Machine-learning estimates, not calculations

{"compound": "monoclinic ZrO2", "system": "interstitial O adjacent to B replacing Zr", "method": "ML-predicted HSE06", "binding energy (positive if they attract) (B_Zr(0) + O_i(0) → B_Zr–O_i(0)) [eV]": 1.3}
{"compound": "4H-SiC", "space_group": "P63mc", "system": "S replacing C adjacent to In replacing Si", "method": "ML-HSE06", "binding energy (positive if they attract) (between neutral defects) [eV]": 3.25}
{"compound": "zinc-blende ZnS", "space_group": "F-43m", "system": "Ti on Zn's site next to interstitial Li", "method": "surrogate HSE06", "binding energy (positive if they attract) (between neutral defects) [eV]": 0.76}
{"compound": "c-BN", "system": "C at an interstitial site adjacent to As replacing B", "method": "ML-predicted HSE06", "binding energy (positive if they attract) (Fermi level at mid-gap) [eV]": 1.69}
{"compound": "theta-Al2O3", "system": "H at an interstitial site adjacent to Li replacing Al", "method": "ML-estimated HSE06", "binding energy (positive if they attract) (Li_Al(0) + H_i(+1) → Li_Al–H_i(+1)) [eV]": 0.88}
{"compound": "cassiterite (SnO2)", "system": "Li at an interstitial site adjacent to Si replacing Sn", "method": "ML-estimated HSE06", "binding energy (positive if they attract) (Fermi level at the conduction band's bottom) [eV]": 0.35}
{"compound": "ceria (CeO2)", "space_group": "Fm-3m", "system": "Ta on Ce's site next to Ti on Ce's site", "method": "estimated HSE06", "binding energy (positive if they attract) (Ta_Ce(+1) + Ti_Ce(0) → Ta_Ce–Ti_Ce(+1)) [eV]": 0.42}
{"compound": "zinc-blende InP", "system": "Li at an interstitial site adjacent to Co at an interstitial site", "method": "ML-estimated HSE06", "binding energy (positive if they attract) (Fermi level at mid-gap) [eV]": -0.19}